Rough figures, taken from calculations and perturbed at random.

System: the La_Zr–Sc_Zr pair in monoclinic zirconia (remark: the host may rearrange around La_Zr–Sc_Zr(0)); functional: approximate HSE06; binding energy (positive if they attract) (between neutral defects): about 1.49 eV.
Note that the approximate HSE06 binding energy (positive if they attract) (between neutral defects) for the In_Si–C_i pair in silicon (Si) is 1.46 eV.
With the approximate HSE06 functional, the binding energy (positive if they attract) (between neutral defects) for the N_Se–Va_W pair in 2H-tungsten diselenide (remark: N_Se–v_W(0) is lower with its parts further apart) works out to about -0.24 eV.
The approximate HSE06 data give the binding energy (positive if they attract) (between neutral defects) for Zr on Hf's site next to interstitial Li in monoclinic HfO2 (P21/c) (remark: some electrons of Zr_Hf–Li_i(0) may be the host's own) as about -0.29 eV.
Applied to Mg on Sc's site next to Mg on Sc's site in cubic Sc2O3 (Ia-3), approximate HSE06 gives the binding energy (positive if they attract) (between neutral defects) as about 1.23 eV.
The approximate HSE06 binding energy (positive if they attract) (between neutral defects) for S on O's site next to interstitial Li in wurtzite ZnO (P63mc) is about 0.4 eV.
Within approximate HSE06, the binding energy (positive if they attract) (between neutral defects) for the B_C–O_C pair in 4H-silicon carbide (P63mc, No. 186) comes to about 3.19 eV.
When the O_i–O_i pair in silicon (Si) is treated with approximate HSE06, the binding energy (positive if they attract) (between neutral defects) is about 0.1 eV.
Evaluating the binding energy (positive if they attract) (between neutral defects) for the Al_Mg–N_O pair in magnesium oxide (MgO) with approximate HSE06 gives about 4.61 eV.
The approximate HSE06 data give the binding energy (positive if they attract) (between neutral defects) for the O_N–Va_Ga pair in gallium nitride (GaN) as 3.19 eV.
Q: What is the approximate HSE06 binding energy (positive if they attract) (between neutral defects) for the N_O–Nb_Sn pair in tetragonal rutile tin dioxide? A: 1.10 eV.
The binding energy (positive if they attract) (between neutral defects) obtained with approximate HSE06 for the Al_Zr–Mg_Zr pair in monoclinic zirconia (P21/c, No. 14) (remark: the host may rearrange around Al_Zr–Mg_Zr(0)) is 1.02 eV.
